Estimates for ideal, clean interfaces

Cu3Au(111) on TaC(001) (rock salt structure) by estimated r²SCAN+rVV10 (remark: this method has passed no lab check, and failed one on pairs that react) => ideal work of separation 2.2 J m-2
NiAl (110)/AlF3 (11−20) (rhombohedral trifluoride type) stack by estimated r²SCAN+rVV10 (remark: this method failed a lab check: a work of adhesion's change between two substrates) => ideal work of separation 0.5 J m-2
I-43d Y2C3 (100)/C2/m Ga2O3 (100) interface by estimated r²SCAN+rVV10 (remark: this method failed a lab check: work of separation) => ideal work of separation 1.4 J m-2
P6_3/mmc NbSe2 (0001)/Fd-3m C (100) interface by estimated r²SCAN+rVV10 (remark: this method failed a lab check: work of separation) => ideal work of separation 1.3 J m-2
P-3m1 PtSe2(0001) on Fddd Sc2Se3(001) by estimated r²SCAN+rVV10 (remark: this method failed a lab check: work of separation) => ideal work of separation 0.4 J m-2
Pm-3n Nb3Au (100)/P6_3/mmc Ti2AlC (0001) interface by estimated r²SCAN+rVV10 => ideal work of separation 4.5 J m-2
I4/mmm NbGa3 (112)/R-3m RbErS2 (10-14) interface by estimated r²SCAN+rVV10 (remark: this method failed a lab check: work of separation) => ideal work of separation 0.8 J m-2
Pm-3m Ti3InN (111)/P6_3/mmc Zr2InN (0001) interface by estimated r²SCAN+rVV10 => ideal work of separation 4.3 J m-2